According to ML-r2SCAN, Ga₅Pt₃Ba₂ (Ibam, orthorhombic) has an imaginary part of the interband dielectric function at 0.75 eV of 52.

According to ML-r2SCAN, Sc2Ir5Fe2Sb (P4/mbm) has an imaginary part of the interband dielectric function at 0.75 eV of 33.9.

At the ML-r2SCAN level, In₂CoSi₃Ni₆ (P3m1, trigonal) shows an imaginary part of the interband dielectric function at 0.75 eV of 40.7.

At the ML-r2SCAN level, Mg8Rh2Zn (Cmmm) shows an imaginary part of the interband dielectric function at 0.75 eV of 58.

According to ML-r2SCAN, SnAlAu₂Sr (P4/nmm, tetragonal) has an imaginary part of the interband dielectric function at 0.75 eV of 37.5.

According to ML-r2SCAN, Sc3MnTe2Ga3 (P-62m) has an imaginary part of the interband dielectric function at 0.75 eV of 30.6.

At the ML-r2SCAN level, InPt₂ (Pnma, orthorhombic) shows an imaginary part of the interband dielectric function at 0.75 eV of 46.8.

According to ML-r2SCAN, Ca₂La₂Mg₆Ge₄Rh₅ (R3m, rhombohedral) has an imaginary part of the interband dielectric function at 0.75 eV of 39.4.

According to ML-r2SCAN, Mn₂In₂Ba (P4/nmm, tetragonal) has an imaginary part of the interband dielectric function at 0.75 eV of 32.2.

According to ML-r2SCAN, U3Nb2Sn3 (P63/mcm) has an imaginary part of the interband dielectric function at 0.75 eV of 37.2.

At the ML-r2SCAN level, Al₂PtIrLa (P4/nmm, tetragonal) shows an imaginary part of the interband dielectric function at 0.75 eV of 42.1.

At the ML-r2SCAN level, Os₂YCa₂ (P4/mbm, tetragonal) shows an imaginary part of the interband dielectric function at 0.75 eV of 21.3.

At the ML-r2SCAN level, NbSn₂In₂S₆ (R32, rhombohedral) shows an imaginary part of the interband dielectric function at 0.75 eV of 7.0.

At the ML-r2SCAN level, In₂Pt₂Hg (C2/c, monoclinic) shows an imaginary part of the interband dielectric function at 0.75 eV of 48.9.

According to ML-r2SCAN, Tl₄Pd₂Li₃ (P3̄m1, trigonal) has an imaginary part of the interband dielectric function at 0.75 eV of 47.8.

At the ML-r2SCAN level, VRhAuGa (I-4m2) shows an imaginary part of the interband dielectric function at 0.75 eV of 37.9.